| Crystal | Space group | Functional | Drude plasma frequency [eV] |
|---|---|---|---|
| orthorhombic Mg5CoIr2 | Pbam | ML-r2SCAN | 3.0 |